Within ML-HSE06+SOC, the InAs0.4375P0.5625/ZnS0.125Se0.875 heterojunction, pseudomorphic on In0.25Ga0.75As(001) (remark: this method failed a lab check) is found to have a VBO (InAs0.4375P0.5625 relative to ZnS0.125Se0.875) of 0.77 eV.